Surrogate-model predictions

* alpha-aluminum(III) oxide (R-3c), defect pair of a lanthanum atom occupying an aluminum lattice site and a gallium atom occupying an aluminum lattice site: ML-predicted hybrid DFT (HSE06) (remark: shallow levels aren't counted) (0/-2) transition level above the valence band 7.32 eV
* baddeleyite-type hafnium(IV) oxide, defect pair of a manganese atom occupying a hafnium lattice site and a lutetium atom occupying a hafnium lattice site: ML-hybrid DFT (HSE06) (remark: shallow levels aren't counted) (-1/-2) double acceptor level above the valence band 2.1 eV
* ZB gallium monoarsenide, defect pair of a silicon atom occupying an arsenic lattice site and a calcium atom occupying a gallium lattice site: surrogate hybrid DFT (HSE06) (remark: shallow levels aren't counted) (-1/-2) double acceptor level above the valence band 0.63 eV
* 4H-carborundum, defect pair of potassium at an interstitial site and a bromine atom occupying a silicon lattice site: estimated hybrid DFT (HSE06) (remark: shallow levels aren't counted) (+3/+2) triple donor level above the valence band 0.43 eV